Machine-learning estimates, not calculations

ML-predicted HSE06 gives a nearest-neighbor pair of a Li_i interstitial and substitutional magnesium on the hafnium sublattice in HfO2 in Pca21 a binding energy, neutral complex from neutral partners of 5.15 eV.